Estimates, from a fitted model

Columns: ML-estimated lattice constant a [Å]; ML-estimated tensile modulus [GPa]; ML-estimated Debye temperature [K]; ML-estimated energy of formation [eV/atom]; ML-estimated melting point [K]
thallium lithium samarium telluride Tl0.99Li0.01SmTe2 (R-3m) 4.500 46.9 154 -1.2 1400
BiGaBaO3F2 (P63/m) 4.994 90 292 -2.6 1400
manganese copper cobalt nitride Mn3Cu0.43Co0.57N0.93 (Pm-3m) 3.892 209 433 -0.26 1400
Mg0.28Ni0.72Fe2O4 (Fd-3m) 8.53 175 554 -1.7 1800
KNd0.85Y0.15Se2 (R-3m) 4.337 57 229 -2.0 1600
rubidium chromium fluoride RbCrF4 (P-62m) 8.22 71 343 -3.1 1200
SiNiH (P4/nmm) 3.512 157 492 -0.20 970
rubidium cobalt chloride Rb2CoCl6 (Fm-3m) 9.72 17.9 164 -1.5 660
Li2SrSn (Fm-3m) 7.24 52 280 -0.53 1200
bismuth antimonide Bi0.65Sb0.35 (R-3m) 4.532 43.1 142 -0.02 650
gallium lutetium sulfide Ga0.24Lu0.76S (Fm-3m) 7.32 101 258 -2.0 1900
GeCrC3 (R-3) 4.490 201 520 0.27 1500
PdSe7 (P4/mmm) 6.92 28.5 163 -0.07 600
Nb-Fe compound Nb4.19Fe8.81 (R-3m) 5.016 258 453 -0.13 1900
calcium scandium tin oxide Ca3Sc2Sn3O12 (Ia-3d) 11.90 186 537 -2.9 2200
Co-Sn compound Co3Sn7 (Im-3m) 7.68 147 308 -0.10 1100